{"compound": "Bi4Ge4O10(LuO4)(AsO4)", "space_group": "P-1", "method": "ML-DFT-HSE06", "heat of formation [eV/atom]": -1.62}
{"compound": "Na7TaO6", "space_group": "R3", "system": "Na_i", "method": "ML-DD-RSH-CAM", "remark": "further charges may be stable", "E(+1/0) - E_VBM [eV]": 6.19}
{"compound": "Fm-3m BaO(100) on R-3m CuInO2(11-20), fit 2", "method": "ML-r2SCAN+rVV10", "remark": "this method failed a lab check", "work of separation [J/m²]": 1.25}
{"compound": "Ni2MoWC3", "space_group": "C2/m", "system": "(31-1) surface", "method": "ML-DFT-PBEsol", "workfunction [eV]": 4.73}
{"compound": "Ni5GaBi", "space_group": "P4/mmm", "method": "ML-DFT-r2SCAN", "shear modulus G [GPa]": 56}
{"compound": "CoNi", "space_group": "P4/mmm", "method": "ML-DFT-r2SCAN", "plasma frequency ω_p [eV]": 7.42}
{"compound": "BaPdSe2", "space_group": "Cmcm", "method": "ML-DFT-r2SCAN", "hole effective mass [m_e]": 1.17}
{"compound": "Nd3MnAlTe7", "space_group": "P6_3", "method": "ML-DFT-HSE06", "clamped-ion dielectric permittivity ε(∞)": 9.0}
{"compound": "Ge7Te12Br4", "space_group": "I-4", "method": "ML-HSE06+D3", "heat of formation [eV/atom]": -0.16}
{"compound": "K3NiPd2O6", "space_group": "C2/m", "system": "Ni vacancy migration, ion charge: 2, path: the easiest", "method": "ML-r2SCAN on a learned potential's paths", "activation energy for migration [eV]": 1.93}
{"compound": "Na6AlAs3", "space_group": "C2", "method": "ML-HSE06+D3", "estimated bandgap [eV]": 1.30}
{"compound": "BaRh4Sb12", "space_group": "Im-3", "method": "ML-DFT-r2SCAN", "intrinsic resistivity at 300 K [μΩ·cm]": 97}
{"compound": "Bi(0001)–1L PbI2 interface", "method": "ML-r2SCAN+rVV10", "work of adhesion W_adh for rigid separation [J/m²]": 0.21}
{"compound": "Cs2Hg2BeSnSb4", "space_group": "P2_12_12", "method": "ML-DFT-HSE06", "heat of formation [eV/atom]": -0.26}
{"compound": "Nb solute in Co at 750 K", "method": "ML-DFT-r2SCAN", "free energy of grain boundary segregation [eV]": -0.54}
{"compound": "amorphous SiO2/HfO2 with an oxide layer of 75% Po and 25% Al", "method": "ML-DFT-r2SCAN", "remark": "a learned potential made the glass; this method failed a lab check; the HfO2 is largely crystalline", "gate threshold voltage shift [V]": -0.754}
{"compound": "VCl3·6H2O", "space_group": "R-3c", "system": "(10-14) surface, from the bulk band edges", "method": "ML-DFT-HSE06", "E_vac − E_VBM [eV]": 7.00}
{"compound": "Hf2Ca3Au3", "space_group": "Pmmm", "method": "ML-DFT-r2SCAN", "shear modulus G [GPa]": 27.3}
{"compound": "InHf2(PO4)3", "space_group": "R-3c", "system": "O vacancy migration, ion charge: -2, path: the easiest", "method": "ML-HSE06 on a learned potential's paths", "activation energy for migration [eV]": 0.78}
{"compound": "Ca4CdO5", "space_group": "C2/m", "method": "ML-r2SCAN+U and HSE06", "ε(0)": 14.5}
{"compound": "Ag2Al2SeS3", "space_group": "C2", "system": "S vacancy", "method": "ML-DFT-HSE06", "remark": "further charges may be stable", "E(0/-1) - E_VBM [eV]": 2.58}
{"compound": "Zn2SnSiAs4", "space_group": "I-4", "system": "Li_Zn", "method": "an ML model of the study of a defect (r2SCAN, against HSE06's band edges)", "remark": "further charges may be stable", "defect formation enthalpy at mid-gap E_F under the growth conditions most favourable to the defect [eV]": 0.13}
{"compound": "Sr2CoMgO4", "space_group": "Pc", "method": "ML-r2SCAN+U", "heat of formation [eV/atom]": -2.55}
{"compound": "ZrB2(10-11)/AlAs(110)", "method": "ML-r2SCAN+rVV10", "remark": "this method failed a lab check", "work of separation [J/m²]": 1.78}